Estimated by a model fitted to DFT

surrogate HSE06 predicts that diffusing B interstitials carrying total charge -1 in ZrO2 in P21/c (monoclinic) has a diffusion barrier of 1.76 eV.
estimated r2SCAN predicts that interstitial germanium diffusion in SnO2 in P42/mnm (rutile, charge +4) has a diffusion barrier of 0.59 eV.
estimated HSE06 predicts that interstitially diffusing Ca in the +2 charge state in garnet Y3Al5O12 has a kinetic barrier to long-range diffusion of 0.83 eV.
ML-estimated HSE06 predicts that interstitial S, q = +2 in AlAs in F-43m (zinc-blende) has an energy barrier for diffusion (excluding formation) of 1.35 eV.
ML-predicted r2SCAN gives the interstitial Br atom in the +3 charge state in BeO (wurtzite) a diffusion barrier of 2.52 eV.
ML-predicted HSE06 predicts that the -1 state of Ga_int in GeO2 (α-quartz) has a long-range migration barrier of 1.14 eV.
ML-predicted r2SCAN gives mobile interstitial W carrying total charge +4 in LaAlO3 (rhombohedral) a migration enthalpy of 2.56 eV.
ML-predicted r2SCAN predicts that Ba on Ti moving with a neighbouring V_Ti [-6] in TiO2 in I41/amd (anatase) has an activation energy for migration of 2.26 eV.